Surrogate-model predictions

compound & functional & remark & work of separation [J/m²] \\
\hline
P4/nmm AcOCl(001) on P42/mnm MgF2(100) & ML-r²SCAN+rVV10 & - & 0.46 \\
F-43m ScNiSb(110) on Fd-3m MgSc2S4(110) & ML-r²SCAN+rVV10 & - & 1.4 \\
CrB-type NiB(010)/rhombohedral UO$_2$F$_2$(0001) & ML-r²SCAN+rVV10 & this method failed a lab check: work of separation & 0.48 \\
trigonal Sb$_2$Te(0001)/cubic LaZn(100) & ML-r²SCAN+rVV10 & - & 2.06 \\
C15 YRh$_2$(111)/cubic NaCl(100) & ML-r²SCAN+rVV10 & this method failed a lab check: work of separation & 0.76 \\
Fd-3m ScNi2(110) on P63/mmc Ti3Al(0001) & ML-r²SCAN+rVV10 & - & 4.3 \\
hexagonal ScB$_2$(10$\bar{1}$1)/B2 ErMg(111) & ML-r²SCAN+rVV10 & - & 2.79 \\
cubic TiIr$_3$(110)/cubic RbI(110) & ML-r²SCAN+rVV10 & this method failed a lab check: work of separation & 0.65 \\
rhombohedral LaAlO$_3$(0001)/cubic ZnS(110) & ML-r²SCAN+rVV10 & - & 0.85 \\
orthorhombic TiGe$_2$(111)/tetragonal ZrSiS(001) & ML-r²SCAN+rVV10 & - & 0.49 \\
hexagonal LaCu$_2$(10$\bar{1}$0)/C49 ZrSi$_2$(001) & ML-r²SCAN+rVV10 & - & 3.2 \\
Pm-3m VIr3(100) on R-3m SrSn2As2(0001) & ML-r²SCAN+rVV10 & - & 2.31 \\
I4/mcm W2B(001) on Im-3m K(100) & ML-r²SCAN+rVV10 & - & 1.18 \\
Cmcm V2B3(010) on P6/mmm ThNi2(0001) & ML-r²SCAN+rVV10 & - & 5.53 \\
C2/m NbSb2(10-1) on Fd-3m LuIr2(111) & ML-r²SCAN+rVV10 & - & 2.38 \\
HfSi(111)/Re(0001) interface & ML-r²SCAN+rVV10 & this method has passed no lab check, and failed one on pairs that react & 3.88 \\